Values estimated by a neural network for known or invented materials:

We ran an ML model of a dielectric-dependent hybrid with spin–orbit coupling on the β-(AlxGa1−x)2O3 (x = 0.375)/β-(InxGa1−x)2O3 (x = 0.25) heterojunction grown on β-Ga2O3(−201) (remark: this method failed a lab check) and found that its valence band offset E_v(β-Al0.75Ga1.25O3) − E_v(β-In0.5Ga1.5O3) is -0.4 eV.